Estimates, from a fitted model

# ML-estimated heat of formation [eV/at.]; ML-estimated average atomic volume [Å³]; ML-estimated highest phonon frequency [cm^-1]; ML-estimated bulk modulus [GPa]; ML-estimated thermal conductivity κ [W/(m K)]
RbSe | -1.09, 39.7, 220, 16.3, 0.8
Ni₃Pb | -0.01, 13.51, 240, 144, 23
Mn₂O₈Si₃ | -2.83, 10.39, 1000, 153, 3.8
CuMg₄Y₃ | -0.16, 25.0, 260, 47.6, 18
CNNaTe | -0.12, 23.8, 2200, 15.1, 2.0
HfSn₃ | -0.32, 23.2, 160, 84, 26
rubidium zirconate (Rb₂ZrO₃) | -2.76, 19.69, 670, 51, 1.6
In₂O₇Pt₂ | -1.23, 11.36, 710, 235, 12
GaNaO₈S₂ | -1.84, 11.87, 1300, 42.7, 3.0
CuH₃O₅P | -1.55, 9.58, 3500, 42.8, 2.9
O₉SrTiZr₃ | -3.63, 12.37, 820, 157, 1.6
Nd₆O₃₉S₁₀ | -2.34, 13.69, 1300, 54, 1.9
Gd₀.₄₂Sc₁.₅₈Te₃ | -1.43, 29.3, 240, 46.6, 1.1
AsCo₂Mg | -0.32, 12.77, 330, 137, 16
Ba₂CuGe₂OSe₆ [P-42₁m] | -1.24, 27.2, 600, 41.1, 0.74
MnNd [Pm-3m] | -0.03, 24.0, 160, 46.0, 8
Na₂Pt | -0.23, 21.4, 220, 40.2, 51
NaO₄PSr [Pna2₁] | -3.00, 12.83, 1100, 72, 1.9
Mn₀.₀₄Zn₀.₉₆O | -1.81, 12.08, 560, 142, 19
O₄SbTl [I4₁/a] | -1.28, 12.55, 720, 153, 7.2
sodium permanganate (NaMnO₄) | -1.36, 14.11, 930, 24.3, 2.7
CaH₄N₂ | -0.58, 10.37, 3800, 30.5, 6.4
FeH₂C | 0.02, 7.05, 2500, 78, 9
SbTeCl | -0.45, 30.3, 220, 26.3, 1.2